{"compound": "Hf2Ru5GaSi2", "space_group": "P4/mbm", "method": "ML-r2SCAN meta-GGA", "estimated band gap [eV]": 0.00}
{"compound": "Be2AlN5", "space_group": "I-4", "method": "ML-LAK", "estimated band gap [eV]": 2.30}